Learned estimates of DFT results for possibly hypothetical materials:

We ran ML-r²SCAN on palladium iridium antimonide (Pd2IrSb) (space group Fm-3m) and found that its Drude plasma frequency is 5.30 eV.

We ran ML-r²SCAN on Sr2Y5Mg6Al2B (space group R-3m) and found that its Drude plasma frequency is 2.18 eV.

When Pt3IrBi8 (space group C2/m) is calculated with ML-r2SCAN+rVV10, the Drude plasma frequency is 4.15 eV.

We ran ML-r²SCAN on LuTaNb2InW (space group P6_3/mmc) and found that its Drude plasma frequency is 3.42 eV.